compound  symmetry  method  remark  result
Im-3 IrAs3(100) on P42/mnm GeO2(100)  -  ML-r2SCAN+rVV10  this method failed a lab check  ideal work of separation 0.63 J/m^2
TaMoGaC  P-6m2  ML-r²SCAN  -  estimated E$_g$ 0.00 eV
MgRu$_2$B$_2$  I4/mmm  ML-r²SCAN  -  elastic shear modulus 75 GPa
Ta with Br in solid solution (600 K)  -  ML-r²SCAN  -  free energy change per solute atom on segregation from the bulk to grain boundaries -1.57 eV
melt-quenched amorphous 69.5Al$_2$O$_3$-22MgO-8.5SiO$_2$ (mol%)  -  ML-r2SCAN with HSE06's shift  a learned potential made the glass; this method failed a lab check  estimated Tauc gap 5.41 eV
melt-quenched amorphous Ge$_{37}$Si$_8$S$_{55}$  -  ML-r2SCAN+D3  a learned potential made the glass  estimated E$_g$ excluding tail states 1.98 eV
melt-quenched amorphous Hf$_{0.54}$P$_{0.46}$O$_{2.067}$N$_{0.109}$  -  ML-r2SCAN with HSE06's shift  a learned potential made the glass; this method failed a lab check  estimated Tauc gap 5.54 eV
Ta2AuZn5  P4/mmm  ML-r²SCAN  -  estimated E$_g$ 0.00 eV
Ba$_7$Be$_3$In$_5$B$_9$O$_{31}$  P-1  ML-r²SCAN  -  m$_e$* 0.57 m_0
Nd$_3$Zn$_3$In$_3$Tc$_4$W  P6$_3$/mmc  ML-r²SCAN  -  unscreened plasma frequency 2.30 eV
YbEr3Br6  P2/m  ML-HSE06  4f levels left out  estimated E$_g$ 0.97 eV
BaO(110) covered by Ta(110)  -  ML-r2SCAN+rVV10 with HSE06 band edges  -  electron Schottky barrier -0.17 eV